# ML estimates

At the ML-r2SCAN meta-GGA level, KTl3Zn2B4O10 (P1) shows an effective mass of holes of 4 m0. According to ML-r2SCAN meta-GGA, Ag9GaS6 (P1) has an effective mass of holes of 1.5 m0. At the ML-r²SCAN+U level, Cs4AgNi2AuO8 (Cm) shows an effective mass of holes of 8 m0. According to ML-r2SCAN meta-GGA, NiCuO2 (P21, No. 4) has an effective mass of holes of 3 m0.